Machine-learning estimates, not calculations

crystal, theory, remark, work of separation [J/m²]
hexagonal NbSe2(0001)/cubic Ge(111) stack, surrogate r²SCAN+rVV10, this method failed a lab check: work of separation, 0.98
tetragonal Ni3P(100)/cubic Mo(100) stack, surrogate r²SCAN+rVV10, -, 5.14